CaGe on ZnO(0001) by ML-r²SCAN => interfacial energy per unit area (γ_int) -2.37 J/m2
Co/SiGe(110) interface by ML-r²SCAN => interfacial energy per unit area (γ_int) 1.12 J/m2
TaN/AlGaN2(000-1) interface by ML-r²SCAN => interfacial energy per unit area (γ_int) -1.24 J/m2
WIr3/AlGaAs2(110) interface by ML-r²SCAN => interfacial energy per unit area (γ_int) 1.27 J/m2
TiS/diamond(100) interface by ML-r²SCAN => interfacial energy per unit area (γ_int) 3.91 J/m2
YNi3 on In2AsP(001) by ML-r²SCAN => interfacial energy per unit area (γ_int) -0.64 J/m2
CoSb/BP(001) interface by ML-r²SCAN => interfacial energy per unit area (γ_int) 1.30 J/m2
ScRh/Si(111) interface, with interfacial P by ML-r²SCAN => interfacial energy per unit area (γ_int) 0.10 J/m2
Nb4Rh5/6H-SiC(0001) interface by ML-r²SCAN => interfacial energy per unit area (γ_int) 1.09 J/m2
MoSi2/ZnSe(001) interface by ML-r²SCAN => interfacial energy per unit area (γ_int) 2.07 J/m2
Ca2N/Ga2AsP(110) interface by ML-r²SCAN => interfacial energy per unit area (γ_int) -0.33 J/m2
LaTe on GaN(000-1) by ML-r²SCAN => interfacial energy per unit area (γ_int) 1.18 J/m2
NiGa on AlN(10-10) by ML-r²SCAN => interfacial energy per unit area (γ_int) 1.97 J/m2
BeCu on 3C-SiC(110) by ML-r²SCAN => interfacial energy per unit area (γ_int) 2.24 J/m2
MnB/ZnTe(001) interface by ML-r²SCAN => interfacial energy per unit area (γ_int) 2.71 J/m2
YGa/GaP(100) interface by ML-r²SCAN => interfacial energy per unit area (γ_int) -0.52 J/m2